Estimated by a model fitted to DFT

Q: What does estimated r2SCAN+rVV10 give for SrTiO3 (100) deposited on Cs2HgO2 (001)?
A: The interface separation energy is 0.38 J/m2.